Compound  Method  Remark  Hole barrier from the first layer into the second [eV]
In<sub>x</sub>Al<sub>1−x</sub>As (x = 0.0625)/InP heterostructure, strained to GaP (110)  ML-HSE06 + SOC  this method failed a lab check  -0.21
In0.3125Ga0.6875As0.375Sb0.625/In0.5Al0.25Ga0.25As on In0.5Al0.5Sb(001)  ML-HSE06 + SOC  this method failed a lab check  0.33
GaAs<sub>1−x</sub>P<sub>x</sub> (x = 0.6875)/In<sub>x</sub>Ga<sub>1−x</sub>As (x = 0.625) heterostructure, strained to GaAs (001)  ML-HSE06 + SOC  this method failed a lab check  -0.41
InAs<sub>1−x</sub>P<sub>x</sub> (x = 0.0625)/InSb heterostructure, strained to In<sub>0.125</sub>Al<sub>0.875</sub>Sb (001)  ML-HSE06 + SOC  this method failed a lab check  -0.73
In0.0625Al0.25Ga0.6875N/Al0.875Ga0.125N on Al0.5625Ga0.4375N(0001)  ML-HSE06 + SOC  this method failed a lab check  0.58
AlAs<sub>0.375</sub>P<sub>0.375</sub>Sb<sub>0.25</sub>/Zn<sub>0.9375</sub>Mg<sub>0.0625</sub>S<sub>0.3125</sub>Se<sub>0.6875</sub> heterostructure, strained to GaAs (001)  ML-HSE06 + SOC  this method failed a lab check  1.02
GaN/In0.0625Al0.6875Ga0.25N on Al0.625Ga0.375N(10−10)  ML-HSE06 + SOC  this method failed a lab check  0.49
Si<sub>1−x</sub>Ge<sub>x</sub> (x = 0.28125)/Si<sub>1−x</sub>Ge<sub>x</sub> (x = 0.53125) heterostructure, strained to Ge (110)  ML-HSE06 + SOC  this method failed a lab check  -0.13
Si<sub>1−x</sub>Ge<sub>x</sub> (x = 0.59375)/Ge heterostructure, strained to GaAs (110)  ML-HSE06 + SOC  this method failed a lab check  -0.27
In0.5625Ga0.4375As0.5Sb0.5/In0.4375Al0.5625As on GaSb(001)  ML-HSE06 + SOC  this method failed a lab check  0.46
In<sub>x</sub>Al<sub>1−x</sub>As (x = 0.5)/GaAs<sub>1−x</sub>P<sub>x</sub> (x = 0.875) heterostructure, strained to InP (001)  ML-HSE06 + SOC  this method failed a lab check  -0.27
MgO/Al<sub>x</sub>Ga<sub>1−x</sub>N (x = 0.9375) heterostructure, strained to Al<sub>0.25</sub>Ga<sub>0.75</sub>N (0001)  ML-HSE06 + SOC  this method failed a lab check  -0.16
Cd<sub>0.75</sub>Mg<sub>0.25</sub>S<sub>0.4375</sub>Se<sub>0.5625</sub>/ZnTe heterostructure, strained to CdS<sub>0.625</sub>Te<sub>0.375</sub> (001)  ML-HSE06 + SOC  this method failed a lab check  -1.11
In<sub>x</sub>Ga<sub>1−x</sub>As (x = 0.8125)/Al<sub>x</sub>Ga<sub>1−x</sub>As (x = 0.5) heterostructure, strained to InP (110)  ML-HSE06 + SOC  this method failed a lab check  0.26
Zn0.4375Cd0.3125Mg0.25S0.125Te0.875/InAs on InAs(110)  ML-HSE06 + SOC  this method failed a lab check  -0.25
AlAs<sub>1−x</sub>Sb<sub>x</sub> (x = 0.5)/In<sub>x</sub>Ga<sub>1−x</sub>As (x = 0.125) heterostructure, strained to InP (110)  ML-HSE06 + SOC  this method failed a lab check  -0.14
GaAs/Si0.3125Ge0.6875 on InP(001)  ML-HSE06 + SOC  this method failed a lab check  -0.30
In<sub>x</sub>Ga<sub>1−x</sub>As (x = 0.5)/Al<sub>0.0625</sub>Ga<sub>0.9375</sub>As<sub>0.5</sub>Sb<sub>0.5</sub> heterostructure, strained to GaSb (110)  ML-HSE06 + SOC  this method failed a lab check  -0.27
Ge/Hg<sub>0.5</sub>Zn<sub>0.4375</sub>Cd<sub>0.0625</sub>S heterostructure, strained to Hg<sub>0.0625</sub>Zn<sub>0.9375</sub>Se (001)  ML-HSE06 + SOC  this method failed a lab check  1.43
CdSe/Hg<sub>0.5</sub>Cd<sub>0.5</sub>Se<sub>0.625</sub>Te<sub>0.375</sub> heterostructure, strained to CdS<sub>0.4375</sub>Te<sub>0.5625</sub> (001)  ML-HSE06 + SOC  this method failed a lab check  -0.55
In<sub>0.1875</sub>Ga<sub>0.8125</sub>As<sub>0.3125</sub>Sb<sub>0.6875</sub>/Zn<sub>x</sub>Cd<sub>1−x</sub>Se (x = 0.1875) heterostructure, strained to CdS (110)  ML-HSE06 + SOC  this method failed a lab check  1.46
GaAs/Zn0.4375Mg0.5625S0.1875Se0.8125 on GaAs(001)  ML-HSE06 + SOC  this method failed a lab check  1.49
Hg<sub>x</sub>Zn<sub>1−x</sub>Se (x = 0.3125)/Cd<sub>0.5625</sub>Mg<sub>0.4375</sub>S<sub>0.9375</sub>Te<sub>0.0625</sub> heterostructure, strained to Zn<sub>0.625</sub>Cd<sub>0.375</sub>Se (001)  ML-HSE06 + SOC  this method failed a lab check  0.71
In<sub>x</sub>Ga<sub>1−x</sub>As (x = 0.9375)/InP heterostructure, strained to In<sub>0.9375</sub>Al<sub>0.0625</sub>As (001)  ML-HSE06 + SOC  this method failed a lab check  0.28
GaP0.6875Sb0.3125/Al0.3125Ga0.6875P on AlAs0.0625P0.9375(001)  ML-HSE06 + SOC  this method failed a lab check  1.09
In<sub>x</sub>Ga<sub>1−x</sub>As (x = 0.625)/In<sub>x</sub>Al<sub>1−x</sub>P (x = 0.1875) heterostructure, strained to GaAs<sub>0.75</sub>P<sub>0.25</sub> (110)  ML-HSE06 + SOC  this method failed a lab check  1.24
ZnS<sub>1−x</sub>Te<sub>x</sub> (x = 0.4375)/In<sub>x</sub>Ga<sub>1−x</sub>P (x = 0.6875) heterostructure, strained to InP (001)  ML-HSE06 + SOC  this method failed a lab check  -0.04
In<sub>x</sub>Ga<sub>1−x</sub>As (x = 0.5)/In<sub>x</sub>Al<sub>1−x</sub>As (x = 0.5625) heterostructure, strained to Cd<sub>0.0625</sub>Mg<sub>0.9375</sub>Se (110)  ML-HSE06 + SOC  this method failed a lab check  0.26
GaAs<sub>1−x</sub>P<sub>x</sub> (x = 0.5)/In<sub>0.375</sub>Al<sub>0.3125</sub>Ga<sub>0.3125</sub>P heterostructure, strained to GaAs (001)  ML-HSE06 + SOC  this method failed a lab check  0.47
In<sub>x</sub>Al<sub>1−x</sub>N (x = 0.25)/In<sub>x</sub>Al<sub>1−x</sub>N (x = 0.125) heterostructure, strained to GaN (10−10)  ML-HSE06 + SOC  this method failed a lab check  0.16
In<sub>0.875</sub>Ga<sub>0.125</sub>As<sub>0.125</sub>P<sub>0.875</sub>/In<sub>0.125</sub>Al<sub>0.875</sub>As<sub>0.8125</sub>Sb<sub>0.1875</sub> heterostructure, strained to GaAs (001)  ML-HSE06 + SOC  this method failed a lab check  -0.19
In<sub>x</sub>Al<sub>1−x</sub>P (x = 0.3125)/In<sub>0.4375</sub>Ga<sub>0.5625</sub>As<sub>0.0625</sub>P<sub>0.9375</sub> heterostructure, strained to GaAs<sub>0.125</sub>P<sub>0.875</sub> (001)  ML-HSE06 + SOC  this method failed a lab check  -0.46